Surrogate-model predictions

## Ru (space group P63/mmc), F_Ru-V_Ru pair, hcp
ML-r2SCAN results
diffusion barrier: 1.29 eV

## Si2N2O (space group Cmc21), Pt atom at an interstitial site, q = +2, orthorhombic
ML-r2SCAN results
activation energy for migration: 0.85 eV

## SiO2 (space group P3221), interstitial Br with charge -1, α-quartz
ML-r2SCAN results
energy barrier for diffusion (excluding formation): 0.3 eV

## ZrSiO4 (space group I41/amd), interstitial Ge diffusion, zircon-type, charge +4
ML-r2SCAN results
migration barrier: 1.23 eV

## wurtzite ZnO, diffusing Ti interstitials with charge +3
ML-predicted r2SCAN results
migration energy: 1.15 eV

## AlAs (space group F-43m), vacancy-mediated N diffusion, zinc-blende, on As's site, paired with a vacancy of As, charge +3
ML-estimated r2SCAN results
migration enthalpy: 2.35 eV

## La2O3 (space group P-3m1), migration of interstitial Zr, hexagonal, charge +2
ML-predicted r2SCAN results
long-range migration barrier: 1.62 eV

## CaF2 (space group Fm-3m), vanadium migration by the interstitial mechanism, fluorite-type, charge 0
ML-predicted r2SCAN results
migration barrier: 1.41 eV

## ZnTe, interstitially diffusing Ag in the +2 charge state, zinc-blende
ML-estimated r2SCAN results
activation energy for migration: 0.42 eV

## ZnSe (space group F-43m), 0 state of Hf_int, zinc-blende
ML-HSE06 results
migration enthalpy: 1.39 eV

## wurtzite AlN, diffusing Se interstitials, q = +2
ML-estimated r2SCAN results
rate-limiting migration barrier: 1.6 eV

## ZrO2, S interstitial with charge -2, tetragonal
ML-predicted HSE06 results
kinetic barrier to long-range diffusion: 1.18 eV

## GaAs (space group F-43m), interstitial I diffusion, zinc-blende, charge +1
ML-predicted r2SCAN results
migration barrier: 1.18 eV

## garnet Y3Al5O12, Fe in interstitial configuration [+2]
ML-r2SCAN results
diffusion barrier: 0.73 eV

## polar orthorhombic HfO2, interstitial N atom carrying total charge -1
ML-predicted r2SCAN results
kinetic barrier to long-range diffusion: 0.89 eV

## bixbyite Y2O3, +4 state of interstitial Pd
ML-r2SCAN results
migration barrier: 1.84 eV

## CoSi2 (space group Fm-3m), vacancy-mediated sulfur diffusion, fluorite-type, on Co's site, paired with a vacancy of Co
ML-r2SCAN results
migration energy: 3.1 eV

## titanium nitride, nitrogen-vacancy-assisted migration of nitrogen-site vanadium
ML-DFT-r2SCAN results
migration barrier: 3.74 eV

## SrTiO3 (space group I4/mcm), Ge migration by the interstitial mechanism, tetragonal, charge +2
ML-predicted r2SCAN results
migration barrier: 1 eV

## α-Al2O3, Se on the O site paired with a O vacancy in the 0 charge state
estimated HSE06 results
rate-limiting migration barrier: 5 eV

## SiGe, P_int(0), ordered zinc-blende
ML-predicted r2SCAN results
activation energy for migration: 0.64 eV

## YOF (space group R-3m), Pt atom at an interstitial site in the 0 charge state, rhombohedral
estimated r2SCAN results
migration barrier: 1.41 eV

## BN (space group F-43m), Cl_N-V_N pair with charge +3, zinc-blende
surrogate r2SCAN results
kinetic barrier to long-range diffusion: 6.62 eV

## GaN (space group P63mc), interstitial oxygen diffusion, wurtzite, charge -2
surrogate HSE06 results
hopping barrier for long-range diffusion: 1.76 eV